Estimates only: a machine-learned model predicted what each named method would give, and no value below is a calculation or measurement. Some random noise has been added.

With the ML-estimated r²SCAN functional, the interfacial dopant segregation energy for Hf (hcp) on Si(110) with an interstitial Co atom at the interface (remark: an idealized interface) works out to -2.5 eV.
We consider W at an interstitial site where Sc (hcp) meets Si(100) (remark: an idealized interface), for which the ML-estimated r²SCAN segregation energy (final minus initial energy as the dopant leaves the semiconductor interior for the best interface site) is -2.2 eV.
For the dopant segregation energy for an interstitial Mo atom at the boundary between Si(110) and a film of HfGe (remark: an idealized interface), the ML-estimated r²SCAN value is about -2.77 eV.
Q: What is the ML-estimated r²SCAN segregation energy (final minus initial energy as the dopant leaves the semiconductor interior for the best interface site) for interstitial Mn sitting between the a-La₀.₈Si₀.₂O₁.₆ film and the Si(100) surface (remark: an idealized interface; a learned potential made the glass)? A: 0.02 eV.
Within ML-estimated r²SCAN, the best-site segregation energy (interface minus semiconductor interior) for an interface between Rh (fcc) and Si(111) containing interstitial Al (remark: an idealized interface) comes to -2.7 eV.
Using ML-estimated r²SCAN, we find that the segregation energy (best interface site versus semiconductor bulk, negative values favour pile-up) for the Zr_i defect sitting between the a-HfTiO₄ film and the Si(100) surface (remark: an idealized interface; a learned potential made the glass) is -0.24 eV.
If ML-estimated r²SCAN is used for an extra Cl atom between lattice sites at the Si(110) face beneath a layer of Mg (remark: an idealized interface), the resulting interfacial segregation energy (energy at the preferred interface site, taking the semiconductor interior as zero) is -5.17 eV.
According to ML-estimated r²SCAN, the interface segregation energy (lowest-energy interface site minus semiconductor bulk site) for the a-B₀.₉Hf₀.₁O₁.₅₅/Si(100) heterointerface hosting an interstitial O atom (remark: an idealized interface; a learned potential made the glass) equals about -1.1 eV.
